ML estimates for materials that may not exist (not first-principles results)

Q: What does ML-r2SCAN on a learned potential's paths give for migration of the Cd interstitial in cadmium phosphide CdP2 (space group C2/c, no. 15) (ion charge: 2, path: the easiest)?
A: The migration barrier is 0.32 eV.